Learned estimates of DFT results for possibly hypothetical materials.

RaYRhTe2Se in No. 63 by ML-r²SCAN+rVV10 and r²SCAN -> electron polaron mass 0.70 m_e
Ba3Ge2O7 in No. 139 by ML-r²SCAN -> electron polaron mass 0.46 m_e
GaNbO4 in No. 44 by ML-r²SCAN -> electron polaron mass 3.70 m_e
GaGeH3CO3 in No. 2 by ML-r²SCAN -> electron polaron mass 0.84 m_e
SrGaH5 in P21 by ML-r²SCAN -> electron polaron mass 1.14 m_e
RbHoO2 in No. 14 by ML-r²SCAN -> electron polaron mass 0.71 m_e
FrCeTe2 in No. 166 by ML-r²SCAN -> electron polaron mass 4.6 m_e
LiHgPS4 in No. 7 by ML-r²SCAN -> electron polaron mass 0.69 m_e
GSAG (Gd3Sc2Al3O12) by ML-r²SCAN -> electron polaron mass 2.66 m_e
ZrW2O8 in No. 15 by ML-r²SCAN -> electron polaron mass 2.84 m_e
Na5VO4F2 in No. 2 by ML-r²SCAN -> electron polaron mass 14.0 m_e
Na18Ca2Zn2Se5O20 in P-1 by ML-r²SCAN -> electron polaron mass 2.34 m_e
WN2 in No. 187 by ML-r²SCAN -> electron polaron mass 0.56 m_e
Rb2NiTe2 in No. 12 by ML-r²SCAN+rVV10 and r²SCAN -> electron polaron mass 1.44 m_e
BaMg3SnN4 in No. 8 by ML-r²SCAN -> electron polaron mass 0.311 m_e
SrHo2CuO5 in Pnma by ML-r²SCAN -> electron polaron mass 7.3 m_e